Approximate values from a learned model for real and hypothetical materials

We ran ML-r2SCAN on Ni3O5Sn (#6) and found that its CBM effective mass is 0.3 m₀. When BrCa4Cl3Cu4O8 (#8) is calculated with ML-r2SCAN+U+rVV10, the CBM effective mass is 1.2 m₀. When B2S2Te (#1) is calculated with ML-r2SCAN+rVV10, the CBM effective mass is 0.5 m₀. When MnCr2WO8 (Cmmm) is calculated with ML-r2SCAN+U, the CBM effective mass is 1.7 m₀. We ran ML-HSE06 on AlIn2O4 (#12) and found that its CBM effective mass is 0.4 m₀. When NaBi5Sb2TeS10 (P4/mmm) is calculated with ML-r2SCAN+rVV10, the CBM effective mass is 0.17 m₀. We ran ML-r2SCAN on B10N4O9 (#174) and found that its CBM effective mass is 0.8 m₀. We ran ML-r2SCAN+rVV10 on Zn3Be11S13 (P1) and found that its CBM effective mass is 0.6 m₀. We ran ML-r2SCAN+rVV10 on H11NO4P11 (#2) and found that its CBM effective mass is 4 m₀. When C8H6N2O4 (C2221) is calculated with ML-r2SCAN+rVV10, the CBM effective mass is 4 m₀. When B2H8InNa (#166) is calculated with ML-r2SCAN, the CBM effective mass is 0.7 m₀. We ran ML-r2SCAN+rVV10 on C16H19CrS2 (P-1) and found that its CBM effective mass is 11 m₀. When MgAu2F8 (C2/m) is calculated with ML-r2SCAN+rVV10, the CBM effective mass is 1.8 m₀. We ran ML-r2SCAN on Ga4HgMnS8 (#81) and found that its CBM effective mass is 0.3 m₀. We ran ML-r2SCAN, without spin-orbit coupling, over all directions on CaCdSe4Zn2 (#121) and found that its CBM effective mass is 0.19 m₀. When CsK7Li4Sb8Y4 (#2) is calculated with ML-r2SCAN+rVV10, the CBM effective mass is 1.4 m₀. When BaCO6Ru (#149) is calculated with ML-r2SCAN, the CBM effective mass is 5 m₀. When C12H10CuN12 (#2) is calculated with ML-r2SCAN+rVV10, the CBM effective mass is 25 m₀. We ran ML-r2SCAN+U+rVV10 on Cl6RbVY (#163) and found that its CBM effective mass is 10 m₀. We ran ML-r2SCAN+rVV10 on H10C3Se3N3 (#64) and found that its CBM effective mass is 1.3 m₀. We ran ML-r2SCAN+rVV10 on Cl18Cs4Fr2Lu3Rb3 (#225) and found that its CBM effective mass is 0.5 m₀. When CsInBiSb3 (Pnma) is calculated with ML-r2SCAN+rVV10, the CBM effective mass is 0.21 m₀. We ran ML-r2SCAN on sodium orthophosphate (#121) and found that its CBM effective mass is 0.5 m₀. When MnWSe2O8 (Pbcn) is calculated with ML-r2SCAN+U, the CBM effective mass is 2.6 m₀. We ran ML-r2SCAN+rVV10 on BiBr10K5Sn (#3) and found that its CBM effective mass is 1.1 m₀. We ran ML-HSE06 with spin-orbit coupling where it matters, over all directions on H2O2Se2SnSr (#164) and found that its CBM effective mass is 0.26 m₀. When H9Ir3PRb3S (#14) is calculated with ML-r2SCAN, the CBM effective mass is 1.1 m₀. We ran ML-r2SCAN+rVV10 on N2Te3Y4 (#14) and found that its CBM effective mass is 1.8 m₀. When BaCu3NbO5 (#1) is calculated with ML-r2SCAN, the CBM effective mass is 1.0 m₀. We ran ML-HSE06 with spin-orbit coupling where it matters, over all directions on AgGaSe4Zn2 (#8) and found that its CBM effective mass is 0.13 m₀. When Ba24Mn7O40Sb (#44) is calculated with ML-r2SCAN+U, the CBM effective mass is 8 m₀. We ran ML-r2SCAN on B7Be2N7Te2 (#2) and found that its CBM effective mass is 0.7 m₀.